Calculated results with some random noise added

approximate HSE06 gives Mg on the Zr sublattice and a vacancy left by a missing O atom on neighbouring sites in monoclinic ZrO2 an energy gain upon Mg_Zr(-2) + v_O(0) → Mg_Zr–v_O(-2) of -0.08 eV.

approximate HSE06 gives a substitutional gold impurity complexed with vanadium at an interstitial site in Si (silicon) a binding energy (EF at the CBM, energy released on pairing) of 1.75 eV.

approximate HSE06 predicts that the N_O-Si_Al pair in α-Al2O3 has a thermodynamic +1/0 level above the valence band of 2.56 eV.

approximate HSE06 gives In at a Ga site next to an O vacancy in monoclinic Ga2O3 a +2/0 level relative to the VBM of 2.75 eV.

approximate HSE06 gives one As atom in place of a host N atom and the Li interstitial on neighbouring sites in wurtzite GaN (space group P63mc) a ε(+2/+1) − E_V of -0.02 eV.

approximate r2SCAN predicts that As migration by the interstitial mechanism in InGaZnO4 (space group P2/m) (ordered crystalline, charge +3) has a migration barrier (along [0 1 0]) of 0.95 eV.

approximate HSE06 gives the Ca_Hf-V_O complex in monoclinic HfO2 (remark: the host may rearrange around Ca_Hf–v_O(+2); a lower state of Ca_Hf–v_O(+2) may be missing) an energy of the +2/0 transition below the conduction band bottom of 5.11 eV.

approximate HSE06 predicts that Ca substituting for Al with the Y-on-Al substitution as its nearest neighbour in wurtzite AlN has an energy released by the reaction Ca_Al(-1) + Y_Al(0) → Ca_Al–Y_Al(-1) of 0.07 eV.